| compound | symmetry | system | functional | directionally averaged tensile surface stress [N/m] |
|---|---|---|---|---|
| SmRh₃C(110) surface | Pm-3m, no. 221 | - | ML-r²SCAN | 2.3 |
| rhombohedral BiCS<sub>3</sub> | #167 | (10-14)-oriented surface | ML-r2SCAN+U | 0.3 |
| Al3As8Pt5Au2 | Pna21 | (210) surface | ML-r²SCAN | 1.0 |
| trigonal VSe<sub>2</sub> | #164 | (0001)-oriented surface | ML-r2SCAN+rVV10 | 0.2 |
| tetragonal ZrPd<sub>4</sub>Ca<sub>5</sub> | #123 | (0 0 1)-oriented surface | ML-r²SCAN | 0.6 |
| In2WO6 | P2/c | (001) surface | ML-r²SCAN | 1.1 |
| ZrNi4P2 | P42/mnm | (001) surface | ML-r²SCAN | 1.7 |
| cubic Mg<sub>4</sub>B<sub>6</sub>O<sub>12</sub>Se | #217 | (1 1 0)-oriented surface | ML-r²SCAN | 0.3 |
| orthorhombic Zn<sub>4</sub>Ca<sub>2</sub>Ba | #71 | (0 0 1)-oriented surface | ML-r²SCAN | 0.4 |
| tetragonal ZnNi<sub>3</sub>Sr<sub>2</sub>Ge<sub>4</sub> | #115 | (0 0 1)-oriented surface | ML-r²SCAN | 0.7 |
| cubic Dy<sub>2</sub>O<sub>3</sub> | #206 | (1 1 1)-oriented surface | ML-r²SCAN | 0.8 |
| monoclinic BiIn<sub>2</sub>Te<sub>4</sub> | #12 | (0 0 1)-oriented surface | ML-r2SCAN+rVV10 | 0.2 |
| hexagonal ZnSe | #186 | (21-30)-oriented surface | ML-r2SCAN+rVV10 | 0.2 |
| orthorhombic Zn<sub>2</sub>Sr<sub>3</sub>O<sub>5</sub> | #71 | (1 0 1)-oriented surface | ML-r2SCAN+U | 0.4 |
| hexagonal TiC | #187 | (10-12)-oriented surface | ML-r²SCAN | 1.9 |
| OsSi | P213 | (100) surface | ML-r²SCAN | 3.1 |